formula & space group & method & vibrational free energy (200 K) [meV/atom] \\
\hline
LaO7Si2Y & C2 & ML-r²SCAN & 71.5 \\
AsLa2MgS2Sn3Te6 & C2/m & ML-r²SCAN+rVV10 & -15.5 \\